# ML estimates for known or invented materials (not simulated directly)

| crystal | symmetry | method | F_vib(200 K) [meV/atom] |
|---|---|---|---|
| ErGeSe3 | R-3 | ML-r²SCAN+rVV10 | -3 |
| Cu2Sr(PO4)2 | P1 | ML-r2SCAN meta-GGA | 73 |
| Ca2PdSe | R-3m | ML-r2SCAN meta-GGA | -7 |
| Na3B2SbO6 | C2/m | ML-r²SCAN+U | 70 |